Estimates from a network trained on simulations for real and hypothetical materials:

Calculations on Tl3AlSb2Te2Se4 (space group C2/m) with ML-DFT (r2SCAN) (remark: without LO-TO splitting) yield a top zone-centre optical mode of 305 1/cm.
With ML-DFT (r2SCAN), we obtain for HgCdCa$_{2}$O$_{4}$ (space group P2$_{1}$2$_{1}$2$_{1}$, no. 19) (remark: without LO-TO splitting) a top zone-centre optical mode of 571 1/cm.
With ML-DFT (r2SCAN), we obtain for Ti2VAl2 (space group Amm2) (remark: without LO-TO splitting) a top zone-centre optical mode of 379 1/cm.
Calculations on Mg$_{3}$Rb (space group I$\bar{4}$m2, no. 119) with ML-DFT (r2SCAN) (remark: without LO-TO splitting) yield a top zone-centre optical mode of 268 1/cm.
With ML-hybrid DFT (HSE06), we obtain for IrPAs$_{8}$O$_{12}$F$_{6}$ (space group P2/m, no. 10) (remark: without LO-TO splitting) a top zone-centre optical mode of 1026 1/cm.
With ML-r²SCAN+U, we obtain for NiNa$_{5}$O$_{4}$ (space group Pbca, no. 61) (remark: without LO-TO splitting) a top zone-centre optical mode of 649 1/cm.
With ML-r²SCAN+U, we obtain for Cr$_{2}$Mn$_{3}$Ti$_{8}$Se$_{3}$O$_{30}$ (space group Pm, no. 6) (remark: without LO-TO splitting) a top zone-centre optical mode of 902 1/cm.
With ML-HSEsol, we obtain for Ba$_{2}$CdMgTe$_{4}$ (space group I$\bar{4}$2m, no. 121) (remark: without LO-TO splitting) a top zone-centre optical mode of 259 1/cm.
With ML-r²SCAN+U, we obtain for FePaP$_{2}$O$_{8}$ (space group P$\bar{1}$, no. 2) (remark: without LO-TO splitting) a top zone-centre optical mode of 1142 1/cm.
Calculations on hafnium carbide (space group Fm$\bar{3}$m, no. 225) with ML-DFT (r2SCAN) (remark: without LO-TO splitting) yield a top zone-centre optical mode of 384 1/cm.
With ML-DFT (r2SCAN), we obtain for CaAlO$_{4}$B (space group Ccc2, no. 37) (remark: without LO-TO splitting) a top zone-centre optical mode of 1398 1/cm.
With ML-r²SCAN+rVV10, we obtain for Sr$_{2}$Sb$_{2}$S$_{5}$ (space group P2$_{1}$/c, no. 14) (remark: without LO-TO splitting) a top zone-centre optical mode of 350 1/cm.
Calculations on KCsTe$_{2}$C$_{8}$ (space group P1, no. 1) with ML-DFT (r2SCAN) (remark: without LO-TO splitting) yield a top zone-centre optical mode of 1684 1/cm.
Calculations on Hg$_{21}$Zn$_{3}$Mg$_{8}$O$_{32}$ (space group P2/c, no. 13) with ML-DFT (r2SCAN) (remark: without LO-TO splitting) yield a top zone-centre optical mode of 671 1/cm.
Calculations on AsBi$_{5}$ (space group Cm, no. 8) with ML-r²SCAN+rVV10 (remark: without LO-TO splitting) yield a top zone-centre optical mode of 154 1/cm.
Calculations on Al30GaBC16S16 (space group P1) with ML-r²SCANh (remark: without LO-TO splitting) yield a top zone-centre optical mode of 853 1/cm.
Calculations on Sb$_{2}$Po$_{2}$Se (space group R$\bar{3}$m, no. 166) with ML-r²SCAN+rVV10 (remark: without LO-TO splitting) yield a top zone-centre optical mode of 164 1/cm.
Calculations on AgNaK$_{2}$P$_{2}$O$_{2}$F$_{10}$ (space group P2$_{1}$/c, no. 14) with ML-DFT (r2SCAN) (remark: without LO-TO splitting) yield a top zone-centre optical mode of 1075 1/cm.
With ML-DFT (r2SCAN), we obtain for Y$_{3}$ONSe$_{2}$ (space group C2/m, no. 12) (remark: without LO-TO splitting) a top zone-centre optical mode of 625 1/cm.
With ML-r²SCAN+rVV10, we obtain for Tl$_{2}$SiTe$_{4}$ (space group P2$_{1}$/c, no. 14) (remark: without LO-TO splitting) a top zone-centre optical mode of 383 1/cm.
With ML-DFT (r2SCAN), we obtain for YV3O9 (space group Pm) (remark: without LO-TO splitting) a top zone-centre optical mode of 1031 1/cm.
Calculations on Al$_{3}$MgPTe$_{4}$ (space group P1, no. 1) with ML-HSEsol (remark: without LO-TO splitting) yield a top zone-centre optical mode of 419 1/cm.
Calculations on CuTa (space group P6$_{3}$/mmc, no. 194) with ML-DFT (r2SCAN) (remark: without LO-TO splitting) yield a top zone-centre optical mode of 251 1/cm.
Calculations on lindbergite (MnC2O4·2H2O) with ML-r²SCAN+U (remark: without LO-TO splitting) yield a top zone-centre optical mode of 3515 1/cm.
With ML-DFT (r2SCAN), we obtain for lead fluoride (space group P4$_{2}$/mnm, no. 136) (remark: without LO-TO splitting) a top zone-centre optical mode of 350 1/cm.
Calculations on LaBaF$_{5}$ (space group C2/c, no. 15) with ML-DFT (r2SCAN) (remark: without LO-TO splitting) yield a top zone-centre optical mode of 404 1/cm.
With ML-DFT (r2SCAN), we obtain for AuPdZrSc (space group Pmm2, no. 25) (remark: without LO-TO splitting) a top zone-centre optical mode of 206 1/cm.
Calculations on NpCe$_{3}$K$_{3}$S$_{8}$ (space group P$\bar{1}$, no. 2) with ML-r²SCAN+rVV10 (remark: without LO-TO splitting) yield a top zone-centre optical mode of 278 1/cm.
With ML-r²SCAN+U, we obtain for FeZn$_{3}$Si$_{2}$O$_{8}$ (space group Pmc2$_{1}$, no. 26) (remark: without LO-TO splitting) a top zone-centre optical mode of 996 1/cm.
With ML-DFT (r2SCAN), we obtain for Mg$_{3}$SbON$_{3}$ (space group R3m, no. 160) (remark: without LO-TO splitting) a top zone-centre optical mode of 703 1/cm.
With ML-r²SCAN0, we obtain for ZrScF$_{7}$ (space group P2$_{1}$, no. 4) (remark: without LO-TO splitting) a top zone-centre optical mode of 687 1/cm.
With ML-hybrid DFT (HSE06), we obtain for AlYSbN3 (space group I-42d) (remark: without LO-TO splitting) a top zone-centre optical mode of 823 1/cm.